Neural-network predictions for known or invented materials (not simulated directly).

ML-r2SCAN meta-GGA gives BaRhSn₃ (110) (space group I4mm) an E_vac − E_F of 3.66 eV.
ML-HSE06 hybrid DFT predicts that antisite selenium on the boron sublattice (Se_B) in CuBSe₂ (space group I4̄2d) (remark: further charges may be stable) has a donor level (+1/0) above E_v of 0.34 eV.